Properties predicted by machine learning for real and hypothetical materials (not first-principles results):

formula; symmetry; system; functional; remark; result
Ca6Ga6MoRu3O24; No. 11; -; ML-r²SCAN; -; G-modulus 67 GPa
Rb6TiV7Co3O25; No. 113; -; ML-HSE06, on the structure from r2SCAN+U; -; electronic part of the relative permittivity (εel) 3.10
amorphous S58Hf37W5 oxide; -; -; ML-r2SCAN+rVV10; a learned potential made the glass; material density 4.75 g/cm³
Au2InGe3; No. 72; -; ML-r²SCAN; -; plasma energy 4.64 eV
non-crystalline antimony-tellurium-selenium (75 at.% Sb, 23 at.% Te and 2 at.% Se); -; -; an ML model of a learned potential; -; mass density ρm 6.07 g/cm³
Nb6C5 on Ga2AsSb(001); -; -; ML-r2SCAN with HSE06 band edges; this method failed a lab check; n-type Schottky barrier 0.04 eV
La5Te4I; No. 166; (0001) facet; ML-r²SCAN; -; work function 3.38 eV
Li6Ca3Sn5; No. 71; -; ML-r²SCAN; -; predicted energy band gap 0.00 eV
BL SrCl2O4; -; -; ML-r2SCAN+rVV10; this method failed a lab check; W_sep 0.317 J m⁻²
Al0.625Ga0.375P/AlSb on InP(001); -; -; ML-HSE06 with spin–orbit coupling; this method failed a lab check; ΔEc (AlSb relative to Al0.625Ga0.375P) 0.53 eV
Li2SeO4; No. 2; -; ML-HSE06; -; predicted energy band gap 6.01 eV
Ca2Rh5GaIn2; No. 127; -; ML-r²SCAN; -; plasma energy 3.50 eV
CaAl2ThO6; No. 26; -; ML-HSE06; -; predicted energy band gap 6.42 eV
Hg0.6875Cd0.3125Se/CdSe0.375Te0.625 on CdTe(110); -; -; ML-HSE06 with spin–orbit coupling; this method failed a lab check; ΔEc (CdSe0.375Te0.625 relative to Hg0.6875Cd0.3125Se) 1.15 eV
ordered TcGe0.5Si0.5; No. 11; germanium–silicon anti-site defect pair, charge: 0; ML-r²SCAN; -; energy cost of swapping two nearby atoms -0.01 eV
CaY2S4; Pnma; (001) surface; ML-r²SCAN; -; ionization energy 6.30 eV